Surrogate-model predictions

ML-estimated r2SCAN+rVV10 predicts that the InTaO<sub>4</sub>(010)/Ag<sub>2</sub>BaSnS<sub>4</sub>(001) interface has a separation work of 0.6 J m-2.
ML-estimated r2SCAN+rVV10 predicts that the Ir(100)/W<sub>5</sub>Si<sub>3</sub>(100) interface has a separation work of 4.3 J m-2.
ML-estimated r2SCAN+rVV10 gives R3m NiS(11-20) on Fm-3m NbN(100) a separation work of 1.8 J m-2.
ML-estimated r2SCAN+rVV10 predicts that the HfSi<sub>2</sub>(010)/Ta<sub>2</sub>AlC(0001) interface has a separation work of 5.2 J m-2.
ML-estimated r2SCAN+rVV10 predicts that the Ru(10-11)/LuRh<sub>2</sub>(100) interface has a separation work of 4.3 J m-2.
ML-estimated r2SCAN+rVV10 predicts that the Ti<sub>2</sub>GaC(0001)/TaGe<sub>2</sub>(10-10) interface has a separation work of 3.9 J m-2.
ML-estimated r2SCAN+rVV10 gives the In(101)/Mo<sub>3</sub>Ge(111) interface a separation work of 2.9 J m-2.
ML-estimated r2SCAN+rVV10 gives the Pb(100)/BeS(110) interface (remark: this method failed a lab check: work of separation) a separation work of 0.4 J m-2.
ML-estimated r2SCAN+rVV10 gives the Hf<sub>3</sub>AlN(021)/hexagonal GaN(10-10) interface (remark: this method failed a lab check: work of separation) a separation work of 3.2 J m-2.
ML-estimated r2SCAN+rVV10 predicts that the TiN(100)/Pd(110) interface has a separation work of 2.6 J m-2.
ML-estimated r2SCAN+rVV10 gives the AcOCl(001)/KSmS<sub>2</sub>(10-14) interface a separation work of 0.7 J m-2.
ML-estimated r2SCAN+rVV10 predicts that the Cr<sub>3</sub>Si(111)/Na<sub>3</sub>OCl(100) interface (remark: this method failed a lab check: work of separation) has a separation work of 2.2 J m-2.